Values estimated by a neural network for real and hypothetical materials

[ML-r2SCAN+U] Mn6TcGe4O16 in I-42d, no. 122: predicted min. direct gap = 1.73 eV
[ML-r2SCAN meta-GGA] Li16MnGa4Co3 in Cmcm, no. 63: stiffness coefficient c44 = 32.3 GPa